Estimates, from a fitted model

compound | ML-estimated in-plane lattice constant [nm]
Pd17S15 [P-43m] 0.803
KTmO2 [R-3m] 0.3414
PrNbPO [P4/nmm] 0.3893
LiSiAu2 [Fm-3m] 0.5697
LuPt2Bi0.05Sn0.95 [P6_3/mmc] 0.4468
DyMgCu [P-62m] 0.745
Sb0.04Ga0.96Al [F-43m] 0.833
Pr2Co5F21 [P4_12_12] 0.775
GaFeCoCu [F-43m] 0.5664
Ag3Gd0.5Sb0.5S3 [R3c] 1.186
LuAl7H3 [R-3c] 0.765
ScCoSbO [P4/nmm] 0.3894
TmGa5Pd [P4/mmm] 0.4220
NaAg5Al4 [R3m] 0.680
HoCdNi4 [F-43m] 0.689
MgPt2 [P6_3/mmc] 0.5211
Lu2Ni21B6 [Fm-3m] 1.091
Ca0.995Ba0.005H0.2F1.8 [Fm-3m] 0.647
YbSi20Cu2 [Fd-3m] 1.125
Mg2Rh3Se2 [R-3m] 0.666
Co0.91Mn0.09Cr2O4 [Fd-3m] 0.853
Ba1.4654Ca0.2586H2.447Cl [P-3m1] 0.4591
Ce2CoGe2 [P4/mbm] 0.652
cubic Laves phase CeOs2 0.753
MnCoPt2 [P4/mmm] 0.3257
Tl6TeS6 [R-3] 1.081
Tb2Ni2In0.62Ga0.38 [P4/mbm] 0.762
Pd5InSb [P4/mmm] 0.4017
Pd0.2Ge0.8 [Fd-3m] 0.797
MgSc3Ni2 [P4/mmm] 0.3868
P5Pd12 [I4/m] 0.888
SmOs3Ge3 [I4/mmm] 0.708